Estimates, from a fitted model

# ML-estimated band gap [eV]
Ag7AsNa4Se8 1.4
GeMgS2 2.2
C2PtN2 3.3
As2Ge2Se3Te2 0.9
Ag3AsS2.4Se0.6 1.9
monoclinic Ag2HfPbSe4 [C2/c] 1.0
Ba3Bi2Te0.94Se0.06O9 2.3
B3S9Se2SnTl3 2.0
MgAsS3 2.7
H6MgO7Te 4.7
LiCdP0.75As0.25 1.1
Cs0.4K0.6EuBr3 2.9
LiRbTe2Zn 2.5
Ga0.42In0.58Se 1.1
AsCsRb2Se4 2.1
Br3EuRb 3.0